The numbers that follow are not calculations or measurements: all are machine-learned estimates of what the specified method would give. Some random noise has been added.

The best-site segregation energy (interface minus semiconductor interior) that ML-estimated r²SCAN assigns to Pb on Si(111) with substitutional bismuth at the interface (remark: an idealized interface) is -1.2 eV.
Next is the 1NN complex of an adsorbed aluminum atom with substitutional hydrogen on the Se site in 1L-WSe$_{2}$, where ML-estimated HSE puts the neutral-pair binding energy (positive when the pair is more stable than its separate neutral parts) at 1.9 eV.
With the ML-estimated r²SCAN functional, the work of separation after relaxation for the Tl(0001)/TaN(110) (rock salt structure) stack with nitrogen at 7.3 atoms per nm² between the layers (remark: not checked against measurements) works out to 0.3 J/m^2.
Property: segregation energy (final minus initial energy as the dopant leaves the semiconductor interior for the best interface site); system: antimony on the Si sublattice at the interface of amorphous Ta$_{0.8}$B$_{0.2}$O$_{2.3}$ on Si$_{3}$Ge(001) (remark: an idealized interface; a learned potential made the glass); ML-estimated r²SCAN value: about -0.57 eV.
